Machine-learning estimates for materials that may not exist (not first-principles results)

magnesium zinc oxide (MgZn3O4) (#121) / ML-HSE06 / optical permittivity ε_opt: 3.48
amorphous As85Y11Sc4 oxynitride with 38% N / an ML model of a learned potential / mass per unit volume: 4.28 g cm⁻³
La5CuZn4 intermetallic (#123), (102)-oriented surface / ML-r²SCAN / electron work function: 3.00 eV
Pt2BePd (Pmn21) / ML-r²SCAN / shear modulus of elasticity: 68 GPa
Mg2Pt3O8 (P4332) / ML-HSE06 / estimated bandgap: 3.27 eV
rhombohedral LaAlO3(10-14) deposited on cubic InSb(110) / ML-r²SCAN+rVV10 (remark: this method failed a lab check) / W_sep: 0.58 J/m²
LaBr2 (lanthanum dibromide) (#194), (10-13)-oriented surface / ML-r²SCAN / valence band maximum below the vacuum level: 4.06 eV
MgNbPtCu intermetallic (#216) / ML-r²SCAN / shear modulus of elasticity: 51 GPa
BaSn intermetallic (#194) / ML-r²SCAN / average linear thermal expansion coefficient at room temperature: 15.7 10⁻⁶/K
indium chromium sulfide (InCr3S3) (#176) / ML-r²SCAN / me*: 0.95 m₀
P42/nmc HfO2(100) on P2/c Lu2WO6(001) / ML-r²SCAN+rVV10 with HSE06 band edges / Ev(HfO2) - Ev(Lu2WO6): 0.32 eV
amorphous Se87Bi13 oxide / ML-r²SCAN+rVV10 (remark: a learned potential made the glass) / density (d): 4.75 g cm⁻³
TiB on H-terminated diamond(001) / ML-r²SCAN with HSE06 band edges (remark: this method failed a lab check) / barrier height ΦBn: 4.90 eV
amorphous In0.77Al0.23O1.128N0.248 / ML-r²SCAN+rVV10 (remark: a learned potential made the glass) / Young modulus: 114 GPa
SnO monolayer/TaSe2 / ML-r²SCAN+rVV10 with HSE06 band edges (remark: this method failed a lab check) / barrier height ΦBn: 3.06 eV
monolayer phosphorene on graphite / ML-r²SCAN+rVV10 / unrelaxed W_sep: 0.34 J/m²
interface of In0.1875Ga0.8125As0.0625Sb0.9375 with GaSb, strained to In0.3125Ga0.6875Sb (001) / ML-HSE06 with spin–orbit coupling (remark: this method failed a lab check) / Ec(GaSb) - Ec(In0.1875Ga0.8125As0.0625Sb0.9375): 0.14 eV
cubic ScPt(111) contact on cubic CdTe(111)B, lattice match 2 / ML-r²SCAN+rVV10 with HSE06 band edges (remark: this method failed a lab check) / barrier height ΦBn: 0.34 eV
amorphous As33Ga20Si40S7 / an ML model of a learned potential / mass per unit volume: 4.07 g cm⁻³
C34H22Pt2S6 (P-1) / ML-r²SCAN+rVV10 / hole effective mass: 4.0 m₀
MoS2 monolayer/TaC(100) / ML-r²SCAN+rVV10 / unrelaxed W_sep: 0.79 J/m²
Ag2Al2TeSe3 (#5) / ML-r²SCAN / me*: 0.174 m₀
PbV on amorphous HfO2 / ML-r²SCAN (remark: a learned potential made the glass) / rigid work of separation: 0.45 J/m²
Sr2Si5N8 (Pmn21), Al on Si's site / an ML model of the study of a defect (r²SCAN, against HSE06's band edges) (remark: further charges may be stable) / defect formation energy (DFE) with EF at the center of the band gap, under defect-favoring growth conditions: 0.27 eV
scandium copper germanide (Sc2CuGe9) (#164) / ML-r²SCAN / average linear thermal expansion coefficient at room temperature: 12.4 10⁻⁶/K
Pb on amorphous HfSiO4 / ML-r²SCAN (remark: a learned potential made the glass) / rigid work of separation: 0.15 J/m²
KCdPb2Hf2TiTaS12 (#1) / ML-HSE06 / estimated bandgap: 1.35 eV
phosphorene monolayer/Pd(111) / ML-r²SCAN+rVV10 with HSE06 band edges (remark: this method failed a lab check) / barrier height ΦBn: 0.50 eV
Y3VCu3NiPd12 (#123) / ML-LDA / shear modulus of elasticity: 68 GPa
cubic LaS(100) deposited on palmierite-type Ba3V2O8(0001) / ML-r²SCAN+rVV10 (remark: this method failed a lab check) / W_sep: 0.61 J/m²
cubic SrF2(111)/cubic SrSe(100) heterojunction / ML-r²SCAN+rVV10 with HSE06 band edges / Ev(SrF2) - Ev(SrSe): -4.84 eV
Y2Sc3Pd2 intermetallic (#12), (110)-oriented surface / an ML model of the study of adsorption in HSE06+D4 (starting from r²SCAN's structures) / adsorption energy ΔE_O calculated with HSE06+D4: -3.76 eV